Machine-learning estimates, not calculations

Formula & Method & Work of separation [J/m²] \\
\hline
AuZn (110) (Pm-3m)/Co2MnGa (110) (Fm-3m) interface & ML-predicted r2SCAN+rVV10 & 3.1 \\